Properties predicted by machine learning for real and hypothetical materials:

tetragonal Si (space group I41/amd, no. 141), dilute solid solution of lanthanum by ML-r²SCAN → enthalpy of dissolution of the solute from its elemental form 1.23 eV
hexagonal Hf (space group P63/mmc, no. 194), dilute solid solution of gallium by ML-r²SCAN → enthalpy of dissolution of the solute from its elemental form -0.61 eV
monoclinic SmGeNi (space group P21, no. 4) by ML-r²SCAN → electron-phonon resistivity at 300 K 92 μΩ·cm
trigonal Ti11SnO24 (space group P-31m, no. 162) by ML-r²SCAN → G-modulus 106 GPa
SrLuTaO5 (space group C2/c), N on O's site, in the growth that favours it most by ML-r²SCAN with HSE06 band edges (remark: further charges may be stable) → defect formation energy with EF halfway between the VBM and CBM 1.52 eV
hexagonal VWGe2 (space group P6/mmm, no. 191) by ML-r²SCAN → predicted band gap 0.00 eV
(100) tetragonal Ga2TeS2 surface (space group I41md, no. 109), from the bulk band edges by ML-r²SCAN → valence band maximum below the vacuum level 5.75 eV
silicon-antimony-tellurium-sulfur glass (20 at.% Si, 15 at.% Sb, 21 at.% Te and 44 at.% S) by ML-r²SCAN+rVV10 (remark: a learned potential made the glass) → E-modulus 14.9 GPa